{"formula": "amorphous Zr₀.₇₃Si₀.₁Ti₀.₁Al₀.₀₇Ox", "xc": "ML-r2SCAN with HSE06's shift", "remark": "a learned potential made the glass; this method failed a lab check", "predicted Tauc gap [eV]": 4.58}
{"formula": "amorphous Ti69La31 oxide", "xc": "ML-r2SCAN+rVV10", "remark": "a learned potential made the glass", "Young's modulus [GPa]": 105}
{"formula": "Os(0001) deposited on brookite-structured TiO₂(110)", "xc": "ML-r2SCAN+rVV10", "remark": "this method failed a lab check", "work of separation [J/m²]": 1.27}
{"formula": "rhombohedral Sr₂PdAlO₆", "sg": "R3m, #160", "xc": "ML-r2SCAN", "predicted band gap [eV]": 0.00}
{"formula": "amorphous Ge26Hf16Se58", "xc": "ML-r2SCAN+rVV10", "remark": "a learned potential made the glass", "density [g/cm³]": 5.82}
{"formula": "orthorhombic CaSnH", "sg": "Pnma, #62", "case": "(211) slab", "xc": "ML-r2SCAN", "work function [eV]": 3.59}
{"formula": "Os(0001) deposited on Zr-terminated CaZrO₃(010)", "xc": "ML-r2SCAN+rVV10", "remark": "this method failed a lab check", "work of separation [J/m²]": 1.77}
{"formula": "tetragonal Tm₄Si₂O₇S₃", "sg": "I4₁/amd, #141", "xc": "ML-r2SCAN", "electron effective mass [electron masses]": 1.37}
{"formula": "rhombohedral ThMn₄NbSb₁₃", "sg": "R-3m, #166", "case": "(01-12) slab", "xc": "ML-r2SCAN", "surface energy [J/m²]": 0.58}
{"formula": "triclinic C₁₁H₁₇NO₃", "sg": "P1, #1", "xc": "ML-r2SCAN+rVV10", "formation energy [eV per atom]": -0.28}
{"formula": "amorphous Co–Cr–B (66 at.% Co, 10 at.% Cr and 24 at.% B)", "xc": "ML-r2SCAN", "remark": "a learned potential made the glass", "formation energy [eV/atom]": 0.05}
{"formula": "tetragonal MgZn₄Te₅", "sg": "I-4m2, #119", "case": "Mg-site Al (Al_Mg)", "xc": "ML-r2SCAN+rVV10 with HSE06 band edges", "remark": "further charges may be stable", "transition level above valence band (+1/0) [eV]": 2.31}